Machine-learning estimates, not calculations

With estimated r2SCAN+rVV10, we obtain for P6422 TaSi2(0001) on Pnma Fe3C(110) a work of separation of 4.6 J/m².
Calculations on tetragonal Cu2CdSiTe4(001) with a cubic YH2(110) overlayer with estimated r2SCAN+rVV10 (remark: this method failed a lab check: work of separation) yield a work of separation of 1.3 J/m².
Calculations on monoclinic YNbO4(22-1) with a cubic Si(111) overlayer with estimated r2SCAN+rVV10 yield a work of separation of 1.8 J/m².
Calculations on trigonal TiS2(0001) with a cubic CoSi(111) overlayer with estimated r2SCAN+rVV10 (remark: this method failed a lab check: work of separation) yield a work of separation of 2.2 J/m².
With estimated r2SCAN+rVV10, we obtain for orthorhombic perovskite SrNbO3(010) with a fcc Cu(100) overlayer a work of separation of 1.7 J/m².
With estimated r2SCAN+rVV10, we obtain for tetragonal GeO2(110) with an orthorhombic Zr3AlN(021) overlayer (remark: this method failed a lab check: work of separation) a work of separation of 3.3 J/m².
With estimated r2SCAN+rVV10, we obtain for cubic NaCl(100) with a rutile-type IrO2(110) overlayer (remark: this method failed a lab check: work of separation) a work of separation of 0.9 J/m².
Calculations on orthorhombic GeAsSe(001) with a cubic CaTe(100) overlayer with estimated r2SCAN+rVV10 yield a work of separation of 0.3 J/m².
With estimated r2SCAN+rVV10, we obtain for Fm-3m HfO2(110) on P-31m CdAs2O6(10-10) a work of separation of 1.8 J/m².
With estimated r2SCAN+rVV10, we obtain for skutterudite CoSb3(110) with a tetragonal TiH2(112) overlayer (remark: this method failed a lab check: work of separation) a work of separation of 2 J/m².
Calculations on tetragonal ZnCN2(110) with a tetragonal Sn(101) overlayer with estimated r2SCAN+rVV10 (remark: this method failed a lab check: work of separation) yield a work of separation of 0.5 J/m².
Calculations on orthorhombic Ir3Si4(100) with a tetragonal Hf3Te2(001) overlayer with estimated r2SCAN+rVV10 yield a work of separation of 0.9 J/m².
With estimated r2SCAN+rVV10, we obtain for cubic Xe(111) with a face-centered cubic Pd(110) overlayer (remark: this method failed a lab check: work of separation) a work of separation of 0.3 J/m².
With estimated r2SCAN+rVV10, we obtain for hexagonal Li3P(0001) with a hexagonal LaSeF(0001) overlayer a work of separation of 1.2 J/m².
With estimated r2SCAN+rVV10, we obtain for D8m W5Si3(100) with a hexagonal YSi2(11-20) overlayer a work of separation of 2.2 J/m².
With estimated r2SCAN+rVV10, we obtain for P6/mmm ThIr5(11-21) on P63/mmc Pt2B(0001) a work of separation of 3.9 J/m².
With estimated r2SCAN+rVV10, we obtain for C2/m Pt3Si(11-1) on Fm-3m NaCl(110) (remark: this method failed a lab check: work of separation) a work of separation of 0.6 J/m².
With estimated r2SCAN+rVV10, we obtain for tetragonal CdGeAs2(110) with a bct In(001) overlayer (remark: this method failed a lab check: work of separation) a work of separation of 0.9 J/m².
Calculations on cubic Li2S(110) with a monoclinic Nb2Se3(10-1) overlayer with estimated r2SCAN+rVV10 (remark: this method failed a lab check: work of separation) yield a work of separation of 0.4 J/m².
With estimated r2SCAN+rVV10, we obtain for cubic ZrMo2(111) with an orthorhombic Cu2GeTe3(121) overlayer a work of separation of 3.3 J/m².
Calculations on trigonal MgI2(01-11) with a tetragonal Nb3B2(100) overlayer with estimated r2SCAN+rVV10 (remark: this method failed a lab check: work of separation) yield a work of separation of 1.2 J/m².
Calculations on R-3m BaNiF6(11-20) on I41/amd ScVO4(100) with estimated r2SCAN+rVV10 yield a work of separation of 0.4 J/m².
Calculations on cubic Cs2TeCl6(111) with a hexagonal La(0001) overlayer with estimated r2SCAN+rVV10 (remark: this method failed a lab check: work of separation) yield a work of separation of 1.7 J/m².
With estimated r2SCAN+rVV10, we obtain for Cr(110)/ScB2(10−11) (remark: this method has passed no lab check, and failed one on pairs that react) a work of separation of 3.7 J/m².